Estimated by a model fitted to DFT

At the ML-predicted r2SCAN+rVV10 level, a film of Pt₂Si₃(0001) (P6₃/mmc) on Pd(100) (Fm-3m) shows a work of separation (WoS) of 4.29 J/m2. At the ML-predicted r2SCAN+rVV10 level, a film of Ta₂Ni(211) (I4/mcm) on CaF₂(111) (Fm-3m) (remark: this method failed a lab check: work of separation) shows a work of separation (WoS) of 0.86 J/m2. According to ML-predicted r2SCAN+rVV10, a film of Pd₄Se(001) (P-42₁c) on HfSiS(001) (P4/nmm) has a work of separation (WoS) of 1.57 J/m2. According to ML-predicted r2SCAN+rVV10, P4/mbm Nb3Si2(100) on Pnma SrGd2O4(001) (remark: this method failed a lab check: work of separation) has a work of separation (WoS) of 2.01 J/m2. At the ML-predicted r2SCAN+rVV10 level, Fm-3m MnS(100) on Pnma Sr3SiO(010) shows a work of separation (WoS) of 1.09 J/m2. At the ML-predicted r2SCAN+rVV10 level, Fddd TiSi2(111) on P63/mcm Zr5Al3C(10-10) shows a work of separation (WoS) of 2.9 J/m2. According to ML-predicted r2SCAN+rVV10, a film of Fe₂B(001) (I4/mcm) on Cr₃C(011) (Pnma) has a work of separation (WoS) of 5.15 J/m2. According to ML-predicted r2SCAN+rVV10, a film of RbDyS₂(0001) (R-3m) on HfGeO₄(001) (I4₁/a) has a work of separation (WoS) of 0.28 J/m2. According to ML-predicted r2SCAN+rVV10, a film of Mg(0001) (P6₃/mmc) on CaCl₂(110) (Pnnm) (remark: this method failed a lab check: work of separation) has a work of separation (WoS) of 0.22 J/m2. According to ML-predicted r2SCAN+rVV10, a film of Ti₈C₅(01-15) (R-3m) on Tm(0001) (P6₃/mmc) has a work of separation (WoS) of 3.14 J/m2. At the ML-predicted r2SCAN+rVV10 level, a film of DyH₂(111) (Fm-3m) on Ca₂ZnN₂(110) (I4/mmm) (remark: this method failed a lab check: work of separation) shows a work of separation (WoS) of 1.11 J/m2. According to ML-predicted r2SCAN+rVV10, anti-CdI2-structured Nb₂C(01−11) with a Co(0001) overlayer (remark: this method has passed no lab check, and failed one on pairs that react) has an interfacial cleavage energy of 3.96 J/m2.